Surrogate-model predictions for real and hypothetical materials:

amorphous Zr63Cr37 oxynitride with 28% N by ML-r²SCAN with HSE06's shift (remark: a learned potential made the glass; this method failed a lab check) -> estimated Tauc band gap 3.27 eV
two-layer MnTe2 slab by ML-r²SCAN+rVV10 (remark: this method failed a lab check) -> work of separation 0.384 J m-2
In2MoO10Te2 [P21/c], As-on-Te substitution, growth conditions giving the lowest defect formation energy by ML-r²SCAN+rVV10 with HSE06 band edges (remark: further charges may be stable) -> formation energy with the Fermi level at midgap 1.54 eV
melt-quenched amorphous YWSiSe (atomic ratio Y:W:Si:Se = 13:5:15:67) by ML-r²SCAN+rVV10 (remark: a learned potential made the glass) -> Young modulus 20.8 GPa
Nb3Ge(310) surface [Pm-3n] by ML-DFT (r2SCAN) -> work function φ 3.90 eV
Zr3O4NF [Amm2] by ML-DFT (r2SCAN) -> static dielectric constant κ 23.2
BeCo/a-ZrO2 interface by ML-DFT (r2SCAN) (remark: a learned potential made the glass; this method failed a lab check) -> eWF 3.97 eV
Mn2Cr3Sb3O14 [R-3m] by ML-hybrid DFT (HSE06) -> high-frequency relative permittivity 4.54
amorphous W55Hf37Se8 oxide by ML-r²SCAN+rVV10 (remark: a learned potential made the glass) -> mass per unit volume 6.27 g/cm^3
GaScGeO5 [Pmma] by ML-DFT (r2SCAN) -> ΔEf -2.52 eV per atom
In0.5Al0.0625Ga0.4375As/MgSe on GaAs(001) by ML-HSE06 with spin–orbit coupling (remark: this method failed a lab check) -> Ec(second layer) - Ec(first layer) 0.69 eV
RhEr2K3S6(010) surface [C2/m] by ML-DFT (r2SCAN) (remark: 4f levels left out) -> E_vac − E_VBM 3.97 eV
RbBaLuSeO6 [F-43m] by ML-r²SCAN+U -> ΔEf -2.34 eV per atom
Ag [Fm-3m], bismuth dissolved at low concentration by ML-DFT (r2SCAN) -> solution energy E_sol (elemental solute reference) 0.58 eV
Sm4In3Ga9B16O48 [P212121] by ML-DFT (r2SCAN) -> effective hole mass 16.1 m_0
Cr16MnB4 [P21] by ML-DFT (r2SCAN) -> ΔEf -0.01 eV per atom
Al(110)/1L SnS2 junction by ML-r²SCAN+rVV10 with HSE06 band edges (remark: this method failed a lab check) -> ΦBn 0.89 eV
AlGaNi [R-3m] by ML-r²SCAN, quasi-harmonic to first order -> mean linear thermal expansion coefficient at 300 K from r2SCAN 12.9 ppm/K
EuLaN2(11-20) surface [R-3m] by ML-RPBE -> RPBE adsorption energy of O -0.13 eV
ReBi8As7S24 [P1] by ML-hybrid DFT (HSE06) -> estimated band-gap energy 1.11 eV
Ti3FeBiSr3O12 [P1] by ML-PBEsol+U -> static dielectric constant κ 77
MgCd2Se3 [Cmc21] by ML-DFT (r2SCAN) -> electronic part of the relative permittivity at the r²SCAN level 5.44
InAgCuPd [F-43m] by ML-DFT (r2SCAN) -> ΔEf -0.20 eV per atom
melt-quenched amorphous Sr22.2Si19.1Ta2.2O37.9N18.7 by an ML model of a learned potential -> density (d) 4.05 g/cm^3